Estimates, from a fitted model

Columns: ML-estimated enthalpy of formation from the elements [eV/atom]; ML-estimated atomic volume [Å³]; ML-estimated Debye θ [K]
Zr-Sn compound Zr2Sn is -0.66 22.0 331
Mg0.5Fe0.5O (magnesium iron oxide) is -2.3 9.91 622
LiGaF4 (lithium gallium fluoride) is -3.1 10.82 452
Sb0.7As1.3 is -0.05 24.4 249
Be3Te4 (beryllium telluride) is -0.38 23.2 255
CoLu4Ni is -0.30 22.0 183
OAl is -2.8 12.22 656
chlorine(V) fluoride (C2/c, No. 15) is -0.71 14.91 186
MnH2SeO5 is -1.2 11.11 333
W2As2O7 is -1.7 14.45 273
B3Pt is -0.02 9.03 456
CaPd is -0.66 21.8 234
AgSe (silver selenide) is -0.10 22.7 152
GePtO4 is -1.2 10.19 504
indium trichloride is -1.4 26.5 166
Li2Al is -0.13 17.11 466
Ce2Nb3I11O5 is -1.8 30.8 141
CaSi4 (calcium silicide) (I4/mmm, No. 139) is -0.21 19.60 487
In-Ni compound In3Ni is -0.17 20.6 242
Br2Se4 is -0.13 29.6 141
YbRu3 (Pmmn) is -0.12 15.97 252
P2S2O9 is -1.8 13.02 382
Co2SiH2S5 is -0.54 17.28 294
NbAgH4O5 is -1.5 10.08 285
Er-Sn-Pt compound ErSn6Pt6 is -0.69 20.0 223
Au2S5 is 0.03 22.5 171
Sr-Pb compound Sr4Pb3 is -0.60 36.7 158
Ca-Ir compound CaIr (Pm-3m, No. 221) is -0.25 20.4 234
Ga2HgO4 (gallium mercury oxide) is -1.7 11.86 327
MgTa2F12 (magnesium tantalum fluoride) is -3.4 13.74 272
Sr3Ca2Dy6S14 (strontium calcium dysprosium sulfide) is -2.4 23.8 293
iridium sesquiselenide is -0.37 18.23 281